Machine-learning estimates for real and hypothetical materials:

monolayer MoSSe (S side down) on VSe2 was studied in ML-r2SCAN+rVV10 with HSE06 band edges (remark: this method failed a lab check), where its electron barrier equals 0.77 eV. Within ML-r2SCAN+rVV10 with HSE06 band edges, 1L GeSe contacted by ZrSiS (remark: this method failed a lab check) is found to have an electron barrier of 1.45 eV. 1L phosphorene contacted by Cu(110) was studied in ML-r2SCAN+rVV10 with HSE06 band edges (remark: this method failed a lab check), where its electron barrier equals 0.44 eV. 1L PdS2 contacted by NiAl(110) was studied in ML-r2SCAN+rVV10 with HSE06 band edges (remark: this method failed a lab check), where its electron barrier equals 0.77 eV. Within ML-r2SCAN+rVV10 with HSE06 band edges, 1L BiOI contacted by Pd(111) (remark: this method failed a lab check) is found to have an electron barrier of -0.24 eV. 1L SnSe2 contacted by Cu(110) was studied in ML-r2SCAN+rVV10 with HSE06 band edges (remark: this method failed a lab check), where its electron barrier equals 0.22 eV. 1L WSSe (S side down) contacted by Ir(111) was studied in ML-r2SCAN+rVV10 with HSE06 band edges (remark: this method failed a lab check), where its electron barrier equals 0.75 eV. Within ML-r2SCAN+rVV10 with HSE06 band edges, 1L α-In2Se3 (octahedral In down) contacted by TiC(100) (remark: this method failed a lab check) is found to have an electron barrier of -0.37 eV. monolayer TiS3 on Zr(0001) was studied in ML-r2SCAN+rVV10 with HSE06 band edges (remark: this method failed a lab check), where its electron barrier equals -0.02 eV. Within ML-r2SCAN+rVV10 with HSE06 band edges, 1L ZrS2 contacted by NbS2 (remark: this method failed a lab check) is found to have an electron barrier of 1.13 eV. 1L ZrSe2 contacted by Nb(110) was studied in ML-r2SCAN+rVV10 with HSE06 band edges (remark: this method failed a lab check), where its electron barrier equals 0.35 eV. Within ML-r2SCAN+rVV10 with HSE06 band edges, 1L SnSe contacted by Fe(110) (remark: this method failed a lab check) is found to have an electron barrier of 0.76 eV.